Output of a DFT surrogate for real and hypothetical materials (not first-principles results):

## Sr3Au4Ag4 in No. 71
ML-r²SCAN+rVV10 results
bare plasma frequency ω_pl: 4.35 eV

## a-Te54Ge37Sb9
ML-r²SCAN+rVV10 results
remark: a learned potential made the glass
formation energy relative to the pure elements: 0.06 eV atom⁻¹

## Na2Ga3Se4 in No. 2, neutral selenium vacancy, selenium chemical potential at its upper limit
ML-r2SCAN results
energy of formation: 2.56 eV

## cubic perovskite strontium metasilicate, substitutional carbon on the oxygen site
ML-HSE06 results
remark: further charges may be stable
acceptor ionization energy (0/1-): 3.50 eV

## AgBiO2 in R-3m, at 300 K
ML-r2SCAN results
phonon thermal conductivity of the isotopically pure crystal: 4.7 W/(m·K)

## a-Sb58Te32Si10
ML-r²SCAN with HSE06's shift results
remark: a learned potential made the glass; this method failed a lab check
predicted band gap energy by the Tauc method: 0.37 eV

## Zn2SnGeP4 in No. 82, (123)-oriented surface
ML-r2SCAN results
E_surf: 0.90 J m-2

## GdPd2Si2 in No. 139
ML-r2SCAN results
bare plasma frequency ω_pl: 4.96 eV

## ScMg8Pt6 in No. 148
ML-PBEsol results
E_f: -0.75 eV atom⁻¹

## Cu3AsS4(010) on a LaVO4(010) substrate
ML-r²SCAN+rVV10 results
remark: this method failed a lab check
ideal work of separation: 0.52 J m-2

## Ga2S in P-31c
ML-r2SCAN results
E_f: -0.33 eV atom⁻¹

## hafnium digermanide in No. 71
ML-r2SCAN results
shear modulus: 74 GPa

## Li3In7P8 in No. 119
ML-r²SCAN+rVV10 results
static k value: 13.7

## single-layer SnSe supported on TaC(100)
ML-r²SCAN+rVV10 results
unrelaxed work of separation W_sep: 0.85 J m-2

## β-Al1.5In0.25Ga0.25O3/β-Al0.25In0.25Ga1.5O3 heterojunction, coherently strained to (010)-oriented β-Al2O3
an ML model of a dielectric-dependent hybrid + SOC results
remark: this method failed a lab check
conduction-band edge of β-Al0.25In0.25Ga1.5O3 above that of β-Al1.5In0.25Ga0.25O3: -1.05 eV

## a-S40Sb28Zn16Se16
ML-r2SCAN results
remark: a learned potential made the glass
ε_s: 19.4

## a-Ga0.8Si0.2O1.16N0.29/Si interface
ML-r²SCAN with hybrid band edges results
remark: a learned potential made the glass; this method failed a lab check
electron injection barrier: -0.15 eV

## Nb6O16Si7 in No. 225, (100)-oriented surface
ML-r2SCAN results
E_surf: 1.31 J m-2

## CsNaPaBr6 in P-31c
ML-r²SCAN+rVV10 results
m_h: 48 m_0

## ZnSeO4 in Cmcm
ML-HSE06 results
predicted band-gap energy: 4.23 eV

## Pd2HfSn in Fm-3m, neutral Pd vacancy, Pd-rich
ML-r2SCAN results
energy of formation: 0.96 eV

## NbTlVAgPbO7 in No. 1
ML-r2SCAN results
high-frequency relative permittivity: 6.02

## BaZrHgS3O2 in Cmcm, neutral Ba vacancy, Ba-rich
ML-r²SCAN+rVV10 results
energy of formation: 7.57 eV

## silver bismuth tetraiodide in No. 91, hydrogen interstitial
an ML model of the study of a defect (r²SCAN+rVV10, against HSE06's band edges) results
remark: further charges may be stable
E_form (mid-gap Fermi level, growth conditions favoring the defect): 1.84 eV

## Cu2ZnSiTe4 in No. 121, substitutional cobalt on the copper site
ML-HSE06 results
remark: further charges may be stable
(1+/0) charge transition level above the VBM: 0.38 eV

## calcium orthostannate in No. 55, substitutional bismuth on the tin site, optimal growth conditions for forming the defect
ML-r²SCAN with HSE06 band edges results
remark: further charges may be stable
ΔH_f (E_F = E_VBM + E_g/2): 0.54 eV

## cubic CdS(111)A/RbHoSe2(10-14) interface
ML-r²SCAN+rVV10 with HSE06 band edges results
remark: 4f levels left out
valence-band edge of CdS above that of RbHoSe2: -0.46 eV

## Mg2ScAsO6 in R-3, (0001) surface
ML-r2SCAN results
ionization potential: 6.43 eV

## K4Na2SbAs in P-6m2, neutral As vacancy, As-rich
ML-r²SCAN+rVV10 results
energy of formation: 2.76 eV

## AcCeNp6O16 in No. 49, (110)-oriented surface
ML-r2SCAN results
E_surf: 1.01 J m-2

## Ti8C7N in No. 212, neutral nitrogen vacancy, nitrogen chemical potential at its upper limit
ML-r2SCAN results
energy of formation: 3.32 eV

## barium disilicate in No. 15, substitutional carbon on the oxygen site
ML-r²SCAN with HSE06 band edges results
remark: further charges may be stable
acceptor ionization energy (0/1-): 3.76 eV